Machine-learning estimates, not calculations

AgMg(110) on PtSi(011) (MnP structure) by ML-predicted r2SCAN+rVV10 (remark: this method has passed no lab check, and failed one on pairs that react) => separation work 2.2 J/m²
orthorhombic PbO(100)/hexagonal CaIn₂P₂(0001) by ML-predicted r2SCAN+rVV10 => ideal work of separation (W_sep) 0.5 J/m²
cementite-type Cr₃C(001)/cubic TaC(100) by ML-predicted r2SCAN+rVV10 => ideal work of separation (W_sep) 4.2 J/m²
hexagonal MnBi(10-10)/CrB-type NiB(010) by ML-predicted r2SCAN+rVV10 => ideal work of separation (W_sep) 1.6 J/m²
Fm-3m Li3Sb(111) on R-3m Sr3P2O8(0001) by ML-predicted r2SCAN+rVV10 => ideal work of separation (W_sep) 0.9 J/m²
cubic TiC(100)/cubic ZrIr₃(100) by ML-predicted r2SCAN+rVV10 => ideal work of separation (W_sep) 4 J/m²
I4/mmm VNi3(001) on P21/c LaVO4(001) by ML-predicted r2SCAN+rVV10 (remark: this method failed a lab check: work of separation) => ideal work of separation (W_sep) 2.2 J/m²
cubic ThN(111)/orthorhombic GeS(100) by ML-predicted r2SCAN+rVV10 (remark: this method failed a lab check: work of separation) => ideal work of separation (W_sep) 2.3 J/m²
tetragonal Sn(110)/hexagonal MoC(11-20) by ML-predicted r2SCAN+rVV10 => ideal work of separation (W_sep) 2.3 J/m²
hexagonal Zn(0001)/L21 Co₂FeAl(110) by ML-predicted r2SCAN+rVV10 => ideal work of separation (W_sep) 2.5 J/m²
orthorhombic TiGe₂(010)/cubic La(111) by ML-predicted r2SCAN+rVV10 => ideal work of separation (W_sep) 2.5 J/m²
orthorhombic CaZrO₃(100)/spinel Mg₂GeO₄(110) by ML-predicted r2SCAN+rVV10 => ideal work of separation (W_sep) 3.1 J/m²